crystal & space group & method & valence-band Fröhlich constant \\
\hline
Rb$_3$KMg$_2$Cl$_8$ & P$\bar{3}$m1 & ML-r2SCAN+rVV10 and r2SCAN & 15.3 \\
lithium magnesium phosphate & Cmcm & ML-r2SCAN & 5.3 \\
Pb2SO4 & P2/c & ML-r2SCAN+rVV10 and r2SCAN & 4.8 \\
Sn2Ge2Te2SeS & Pmc21 & ML-r2SCAN & 0.42 \\
BiTl3O6 & C2/m & ML-r2SCAN & 2.22 \\
KCaSiO$_3$(OH) & P2$_1$ & ML-r2SCAN & 11.0 \\
ScInGe$_3$Sb$_2$As$_3$ & P2$_1$2$_1$2$_1$ & ML-r2SCAN+rVV10 and r2SCAN & 0.187 \\
BaRuO$_5$ & R$\bar{3}$c & ML-r2SCAN & 5.6 \\
SrTaSbS$_6$ & P312 & ML-r2SCAN & 2.14 \\
LiTaS2 & P63/mmc & ML-r2SCAN & 0.275 \\
RbTmSe$_2$ & R$\bar{3}$m & ML-r2SCAN+rVV10 and r2SCAN & 2.05 \\
Sr2ZnO2F & R-3m & ML-r2SCAN & 6.6 \\